Machine-learning estimates, not calculations

estimated r2SCAN+rVV10 gives the orthorhombic CaAg(010)/CsCl-type VTc(110) interface a work of separation (WoS) of 2.18 J/m^2. estimated r2SCAN+rVV10 predicts that the cubic MgAg(110)/tetragonal TiAl₃(112) interface has a work of separation (WoS) of 2.08 J/m^2. estimated r2SCAN+rVV10 predicts that the FeB-type ZrGe(010)/cubic ScPtSb(110) interface (remark: this method failed a lab check: work of separation) has a work of separation (WoS) of 2.05 J/m^2. estimated r2SCAN+rVV10 gives the δ-TaNi₃(001)/cubic AlP(110) interface (remark: this method failed a lab check: work of separation) a work of separation (WoS) of 2.65 J/m^2. estimated r2SCAN+rVV10 predicts that C2/m TiO(201) on P63/mmc Ti2GaN(0001) has a work of separation (WoS) of 3.09 J/m^2. estimated r2SCAN+rVV10 predicts that the cubic ZrO₂(111)/rhombohedral Bi₂Te₂Se(0001) interface has a work of separation (WoS) of 0.33 J/m^2. estimated r2SCAN+rVV10 gives Fm-3m Ag(111) on Pnma P2O5(100) (remark: this method failed a lab check: work of separation) a work of separation (WoS) of 0.22 J/m^2. estimated r2SCAN+rVV10 gives the A15 Nb₃Te(100)/orthorhombic LaAsTe(001) interface (remark: this method failed a lab check: work of separation) a work of separation (WoS) of 1.82 J/m^2. estimated r2SCAN+rVV10 gives the hexagonal Re(10-11)/cubic YPd₃(111) interface a work of separation (WoS) of 4.09 J/m^2. estimated r2SCAN+rVV10 predicts that the cubic LaPb₃(111)/cubic BAs(111)A interface (remark: this method failed a lab check: work of separation) has a work of separation (WoS) of 1.78 J/m^2. estimated r2SCAN+rVV10 gives the hexagonal Hf₅Ge₃(0001)/tetragonal MnPd(110) interface a work of separation (WoS) of 3.36 J/m^2. estimated r2SCAN+rVV10 predicts that the tetragonal AgGaS₂(101)/cubic BaSnO₃(100) interface has a work of separation (WoS) of 1.13 J/m^2.